Estimated by a model fitted to DFT

1. monoclinic ZrO2, arsenic on the zirconium site next to silicon in place of one zirconium atom: ML-predicted HSE06 binding energy of the neutral pair 0.5 eV
2. 4H-SiC, complex of phosphorus at a silicon site and a silicon vacancy: ML-estimated HSE06 (remark: shallow levels aren't counted) E(-2/-3) − E_VBM 2.79 eV
3. monoclinic HfO2 (space group P21/c), extra, interstitial F atom beside As at a Hf site: surrogate HSE06 binding energy, neutral complex from neutral partners 2.84 eV
4. α-Al2O3, first-neighbour pair formed by W at a site normally held by Al and Zr on the Al sublattice: ML-estimated HSE06 (remark: shallow levels aren't counted) +4/+3 charge-state transition energy above the VBM 1.95 eV
5. wurtzite AlN, Ge substituting for Al beside substitutional Ag on the Al sublattice: estimated HSE06 (remark: shallow levels aren't counted) transition level for +1/0 relative to the VBM 0.72 eV
6. low quartz (SiO2), complex of an interstitial Fe atom and the P-on-Si substitution at nearest-neighbour separation: ML-predicted HSE06 (remark: shallow levels aren't counted) 0/-1 ionization level above the VBM 5.8 eV
7. β-Ga2O3, one As atom in place of a host O atom immediately neighbouring substitutional Sc on the Ga site: ML-predicted HSE06 (remark: shallow levels aren't counted) +3/+1 level, VBM-referenced 1.76 eV
8. diamond cubic Si, P on the Si sublattice directly beside an interstitial Na atom: surrogate HSE06 (remark: shallow levels aren't counted) E(+2/0) − E_VBM 0.84 eV